Properties predicted by machine learning for real and hypothetical materials.

| Formula | Symmetry | Functional | Remark | Result |
|---|---|---|---|---|
| AcCsSe₂ (102) surface | P2₁/c | ML-r²SCAN | - | ionization energy 4.23 eV |
| NaTa₀.₂₅Sb₀.₇₅O₃/CaHfO₃ (substrate: CaTiO₃(001)) | - | an ML model of a dielectric-dependent hybrid + SOC | this method failed a lab check | electron barrier from the first layer into the second 2.54 eV |
| Pm-3m TbHg(110) on P42/mnm MgF2(101), fit 4 | - | ML-r2SCAN+rVV10 | this method failed a lab check | work of separation 0.90 J/m² |
| amorphous SiO2/HfO2 with an oxide layer of 75% Ta and 25% Tm | - | ML-r²SCAN | a learned potential made the glass; this method failed a lab check; the HfO2 is largely crystalline | threshold shift -0.092 V |